Surrogate-model predictions

Im-3m W(111) on Pnma Ni2Si(100) was studied in estimated r²SCAN+rVV10, where its work of separation equals 5.44 J m⁻².

Within estimated r²SCAN+rVV10, orthorhombic ZnSiN₂(010) on a cubic BAs(110) substrate is found to have a work of separation of 1.94 J m⁻².

Within estimated r²SCAN+rVV10, orthorhombic Al₄CO₄(110) on an orthorhombic P(010) substrate is found to have a work of separation of 0.23 J m⁻².

Within estimated r²SCAN+rVV10, B2 YAg(110) on a tetragonal BaMoO₄(101) substrate (remark: this method failed a lab check: work of separation) is found to have a work of separation of 1.29 J m⁻².

Within estimated r²SCAN+rVV10, Sn(100) on top of B-type pentoxide-structured Nb₂O₅(110) (remark: this method failed a lab check: a work of adhesion's change between two substrates) is found to have a work of separation of 0.59 J m⁻².

Within estimated r²SCAN+rVV10, I-42d ZnSiAs2(110) on Fm-3m Li2S(110) is found to have a work of separation of 1.12 J m⁻².

Ni(111) on top of FeSi-structured RhSi(001) was studied in estimated r²SCAN+rVV10 (remark: this method has passed no lab check, and failed one on pairs that react), where its work of separation equals 3.64 J m⁻².

Within estimated r²SCAN+rVV10, cubic ZrRu(110) on an orthorhombic Ca₂Si(100) substrate (remark: this method failed a lab check: work of separation) is found to have a work of separation of 1.73 J m⁻².

Pm-3m Ti3AlC(100) on P63/m PrBr3(10-11) was studied in estimated r²SCAN+rVV10 (remark: this method failed a lab check: work of separation), where its work of separation equals 0.84 J m⁻².

RuAl(110) on top of orthorhombic perovskite-structured SrSnO₃(001) was studied in estimated r²SCAN+rVV10 (remark: this method failed a lab check: a work of adhesion's change between two substrates), where its work of separation equals 2.36 J m⁻².

Im-3m Nb(110) on I4/mmm Ca4P2O(001) was studied in estimated r²SCAN+rVV10 (remark: this method failed a lab check: work of separation), where its work of separation equals 1.36 J m⁻².

Im-3m Ir3Ge7(100) on I-4m2 KGa3(112) was studied in estimated r²SCAN+rVV10 (remark: this method failed a lab check: work of separation), where its work of separation equals 2.02 J m⁻².